Machine-learning estimates, not calculations

1. hafnium zirconium oxide HfZrO4 [Pc], substitutional Sr impurity at the Hf site neighboring the Hf vacancy, an ordered alloy: ML-HSE06 binding energy Eb for neutral defects (> 0 is attractive) 1.74 eV